Machine-learning estimates for possibly hypothetical materials

formula & method & remark & n-type Schottky barrier height [eV] \\
\hline
orthorhombic SrZrO3 (001) contacted by tetragonal TaAs (001) & ML-r²SCAN+rVV10 with HSE06 band edges & this method failed a lab check & 0.82 \\
orthorhombic Sr2PdO3 (001) contacted by bcc Ta (110) & ML-r²SCAN+rVV10 with HSE06 band edges & this method failed a lab check & 0.47 \\